Rough figures, taken from calculations and perturbed at random

According to approximate HSE06 hybrid DFT, Ge on Y's site next to N on O's site in cubic Y2O3 (Ia-3) (remark: Ge_Y–N_O(+5) may not be converged) has a (4+/5+) level's depth below the conduction band minimum of 5.29 eV.
According to approximate r2SCAN meta-GGA, Al diffusing interstitially in BN (F-43m, No. 216) (zinc-blende, 1+ charge state) (remark: At the highest saddle the closed shell isn't the lowest electronic state) has a migration barrier for 3D percolation of 3.77 eV.
At the approximate HSE06 hybrid DFT level, W on Hf's site in monoclinic HfO2 (P21/c) shows a (0/+) level relative to the valence band maximum of 3.05 eV.
At the approximate r2SCAN meta-GGA level, Ge migration by the interstitial mechanism in AlN (P63mc) (wurtzite, charge +4) (remark: In r2SCAN a form with the displaced host atom further from the guest, or the host further rearranged, lies up to 0.5 eV below the lowest compact form) shows a migration energy in the (0 0 1) plane of 2 eV.
At the approximate r2SCAN meta-GGA level, Cl migration by the interstitial mechanism in InP (F-43m) (zinc-blende, charge +1) shows a migration barrier for 3D percolation of 0.86 eV.
According to approximate HSE06 hybrid DFT, a Ge-on-Zr substitution adjacent to a Cl-on-O substitution in monoclinic ZrO<sub>2</sub> (P2<sub>1</sub>/c, No. 14) has an E<sub>b</sub> for Cl<sub>O</sub><sup>+</sup> + Ge<sub>Zr</sub><sup>2-</sup> → (Cl<sub>O</sub>-Ge<sub>Zr</sub>)<sup>-</sup> (positive = bound) of 1.23 eV.
At the approximate HSE06 hybrid DFT level, Bi on Si's site next to Zn on Si's site in diamond cubic Si (Fd-3m) shows an E<sub>b</sub> for E<sub>F</sub> at the CBM (positive = bound) of 1.24 eV.
At the approximate HSE06 hybrid DFT level, Ga on Ge's site next to Ga on Ge's site in diamond-cubic Ge (Fd-3m) (remark: Ga_Ge–Ga_Ge(0) may not be converged; Ga_Ge–Ga_Ge(-1) may not be converged) shows a (-/0) level relative to the valence band maximum of 0.3 eV.